Estimated by a model fitted to DFT

hexagonal tantalum diboride (0001)/cubic silicon(100); ML-r2SCAN+rVV10 (remark: this method failed a lab check: work of separation); work per unit area to separate the interface into two free surfaces 3.9 J m-2
Pm-3m Ni3Si(111) on Fd-3m LaRh2(111); ML-r2SCAN+rVV10; work per unit area to separate the interface into two free surfaces 2.9 J m-2